# A fitted model's guesses for possibly hypothetical materials

We ran ML-DFT (r2SCAN) on Sb2Pd3Sn4Ti in P-4m2, No. 115 and found that its reflectance at 550 nm is 60.2 %.

We ran ML-r2SCAN+rVV10 on ZrPtBi in F-43m, No. 216 and found that its modulus of elasticity in tension is 73 GPa.

We ran ML-r2SCAN+rVV10 on CrIrTe in Cmcm, No. 63 and found that its √⟨v_F²⟩ is 3.28 ×10⁵ m/s.

When AlIn3GaCu3 in R3, No. 146 is calculated with ML-DFT (r2SCAN), the reflectance at 550 nm is 76.4 %.